Surrogate-model predictions

| Crystal | System | Functional | Fermi-level-dependent binding energy at mid-gap [eV] |
|---|---|---|---|
| monoclinic HfO2 | hafnium interstitial next to interstitial nitrogen | ML-estimated HSE06 | 2.13 |